Calculated results with some random noise added

When a vacant O site next to a vacant O site in rock-salt MgO is calculated with approximate HSE06, the equilibrium binding energy at mid-gap is -0.62 eV.

When the In_Ga-Mg_Ga pair in beta-Ga2O3 (C2/m) is calculated with approximate HSE06, the pair binding energy (In_Ga(0) + Mg_Ga(0) → In_Ga–Mg_Ga(0)) is -0.22 eV.